Output of a DFT surrogate for possibly hypothetical materials (not simulated directly):

When CoAl (110) on a M′-fergusonite-type YTaO4 (010) substrate is calculated with ML-r2SCAN+rVV10 (remark: this method failed a lab check), the work of separation is 0.8 J/m².
We ran ML-r2SCAN+rVV10 on Co (0001) on a FeB-type TiB (210) substrate (remark: this method failed a lab check) and found that its work of separation is 4.4 J/m².
We ran ML-r2SCAN+rVV10 on Tl(0001) on TiAl-ended Ti3AlN(001) (antiperovskite structure) (remark: this method failed a lab check) and found that its work of separation is 1.5 J/m².
When Bi (0001) on a ZrO2 (111) (baddeleyite type) substrate is calculated with ML-r2SCAN+rVV10 (remark: this method failed a lab check), the work of separation is 0.3 J/m².
When K (110) on a C-terminated tungsten carbide-type MoC (0001) substrate is calculated with ML-r2SCAN+rVV10 (remark: this method failed a lab check), the work of separation is 1.8 J/m².
We ran ML-r2SCAN+rVV10 on Co (0001) on a rutile-type IrO2 (110) substrate (remark: this method failed a lab check) and found that its work of separation is 2.9 J/m².
We ran ML-r2SCAN+rVV10 on CuAu (101) on a Ti-terminated 312 MAX-type Ti3SiC2 (0001) substrate (remark: this method failed a lab check) and found that its work of separation is 4.2 J/m².
When Zn (0001) on a B-type pentoxide-type Ta2O5 (100) substrate is calculated with ML-r2SCAN+rVV10 (remark: this method failed a lab check), the work of separation is 0.5 J/m².
When In (101) on a rutile-type OsO2 (110) substrate is calculated with ML-r2SCAN+rVV10 (remark: this method failed a lab check), the work of separation is 2.0 J/m².
We ran ML-r2SCAN+rVV10 on Pd (001) on a VSi-terminated A15-type V3Si (001) substrate (remark: this method failed a lab check) and found that its work of separation is 5.0 J/m².
We ran ML-r2SCAN+rVV10 on Tl (0001) on an ilmenite-type ZnTiO3 (0001) substrate (remark: this method failed a lab check) and found that its work of separation is 0.7 J/m².
We ran ML-r2SCAN+rVV10 on Os (0001) on a rock salt-type ZrC (001) substrate (remark: this method failed a lab check) and found that its work of separation is 3.4 J/m².
We ran ML-r2SCAN+rVV10 on Pb (001) on a TaN-terminated TaN (10−11) (tungsten carbide type) substrate (remark: this method failed a lab check) and found that its work of separation is 1.5 J/m².
We ran ML-r2SCAN+rVV10 on CuZn(110) on LiNbO3(11−20) (lithium niobate structure) (remark: this method failed a lab check) and found that its work of separation is 0.8 J/m².
We ran ML-r2SCAN+rVV10 on Rh (111) on a ruthenium diboride-type OsB2 (110) substrate (remark: this method failed a lab check) and found that its work of separation is 4.6 J/m².
We ran ML-r2SCAN+rVV10 on Sn (100) on a baryte-type BaSO4 (001) substrate (remark: this method failed a lab check) and found that its work of separation is 0.3 J/m².